compound & space group & system & theory & ΔH$_{sol}$ (elemental solute reference) [eV] \\
\hline
platinum (Pt) & No. 225 & gallium dissolved at low concentration & ML-r²SCAN & -1.84 \\